Compound; Symmetry; Case; Method; Remark; Result
Si0.625Ge0.34375Sn0.03125/Al0.25Ga0.75P heterojunction (substrate: Si0.75Ge0.25(110)); -; -; ML-HSE06 + spin-orbit coupling; this method failed a lab check; electron barrier from Si0.625Ge0.34375Sn0.03125 into Ga0.75Al0.25P 0.3 eV
(11-1)-oriented aluminium orthovanadate surface; #2; -; ML-r²SCAN+U; -; VBM depth below vacuum 7.4 eV
(10-1)-oriented Ti3Ni9N2O6 surface; #12; -; ML-r2SCAN; -; N adsorption energy (r2SCAN) 0.2 eV
iron(III) oxide bromide; #26; -; ML-r²SCAN+U; -; hole effective mass 1.4 m_e
(010)-oriented Cs3VTe4 surface; #62; -; ML-r²SCAN+rVV10; -; VBM depth below vacuum 3.8 eV
glassy tin tellurium indium zinc oxide (Sn0.53Te0.19In0.17Zn0.11O1.805); -; -; ML-r²SCAN+rVV10; a learned potential made the glass; Young's modulus 102 GPa
melt-quenched amorphous silicon magnesium oxynitride (Mg/(Si+Mg) = 0.19, N/(N+O) = 0.4); -; -; ML-r2SCAN; a learned potential made the glass; static relative permittivity 7.0
amorphous Si58Li30Ti12 oxide; -; -; ML-r²SCAN with HSE06's shift; "a learned potential made the glass; this method failed a lab check"; estimated Tauc band gap 4.7 eV
C6H18O8V2Hg; #15; -; ML-r²SCAN+rVV10; -; hole effective mass 11 m_e
Ba2UTiSe6; #12; -; ML-r²SCAN+rVV10; -; ΔHf -1.8 eV/atom
rhombohedral YOF(0001) on rhombohedral SrCeN2(10-14); -; -; ML-r²SCAN+rVV10 with HSE06 band edges; -; hole barrier from YOF into SrCeN2 -3.7 eV
(100)-oriented IrZn surface; #113; -; ML-r2SCAN; -; O adsorption energy (r2SCAN) 0.3 eV
Ga4GeS8; #12; gallium antisite on the germanium site; ML-HSE06; further charges may be stable; trap level Et − Ev (+/0) 0.3 eV
Al2CoBPt6; #17; -; ML-r2SCAN; -; bulk modulus B0 224 GPa
(111)-oriented HfPtSb2 surface; #123; -; ML-BEEF-vdW, on RPBE's structures; -; BEEF-vdW nitrogen adsorption energy E_ads -0.2 eV
Au(111)/MnP-structured NiSi(111) stack; -; -; ML-r²SCAN+rVV10; this method failed a lab check; work of separation 2.5 J m⁻²
C15H14BrMnN2O3Te; #2; -; ML-r²SCAN+rVV10; -; electron band mass 9 m_e
(111)-oriented L21 Rh2MnAl surface; -; -; ML-r2SCAN; -; WF 4.2 eV
Nd2GeI2; #164; -; ML-r²SCAN+rVV10; -; Tr(κL)/3 of the isotopically pure material at 300 K (BTE, r2SCAN functional) 4 W m⁻¹ K⁻¹
ZrS3 monolayer on a 1T-TaS2 electrode; -; -; ML-r²SCAN+rVV10; -; rigid work of separation 0.3 J m⁻²
Cs3Nb2Pb2I5Cl12; C2/c; -; ML-HSE06; -; estimated Eg 2.0 eV
In3Te4As3P2S6; #67; -; ML-r²SCAN+rVV10; -; modulus of elasticity in shear 10 GPa
amorphous Sb52Zr48 oxide; -; -; ML-HSE06; a learned potential made the glass; estimated band gap Eg including band-tail states 4.0 eV
NbPt2 on top of InAs(110); -; -; ML-r2SCAN; -; specific interfacial energy 1.0 J m⁻²